Formula	Theory	Remark	Work of separation [J/m^2]
Al2SiO5 (101)/In (101) interface	ML-r²SCAN+rVV10	this method failed a lab check	0.45
Pb(111) on CeO2(111) (fluorite structure)	ML-r²SCAN+rVV10	this method failed a lab check	0.64
Ta2O5 (110)/NiAl (110) interface	ML-r²SCAN+rVV10	this method failed a lab check	1.03
Mo-terminated MoB2 (0001)/Ir (111) interface	ML-r²SCAN+rVV10	this method failed a lab check	5.92
OsB2 (210)/Cr (110) interface	ML-r²SCAN+rVV10	this method failed a lab check	4.16
YTaO4 (010)/Zn (0001) interface	ML-r²SCAN+rVV10	this method failed a lab check	0.42
Ni2Si (100)/Al3Sc (111) interface	ML-r²SCAN+rVV10	this method failed a lab check	3.25
Mg(0001) on Nb2O5(110) (B-type pentoxide structure)	ML-r²SCAN+rVV10	this method failed a lab check	1.36
Ir(111) on VB(111) (CrB structure)	ML-r²SCAN+rVV10	this method failed a lab check	5.33
Ca(001) on NaF(110) (rock salt structure)	ML-r²SCAN+rVV10	this method failed a lab check	0.70
ReB2 (11−20)/Ni (001) interface	ML-r²SCAN+rVV10	this method failed a lab check	5.25
Pd(111) on Al2SiO5(101) (andalusite structure)	ML-r²SCAN+rVV10	this method failed a lab check	0.87
Ta-terminated Ta2B (001)/W (110) interface	ML-r²SCAN+rVV10	this method failed a lab check	5.77
La2SiO5 (100)/Zn (0001) interface	ML-r²SCAN+rVV10	this method failed a lab check	0.84
Si-terminated CoSi (111)/Sc (0001) interface	ML-r²SCAN+rVV10	this method failed a lab check	4.23
Ba(110) on YF3(001) (β-YF3 structure)	ML-r²SCAN+rVV10	this method failed a lab check	0.82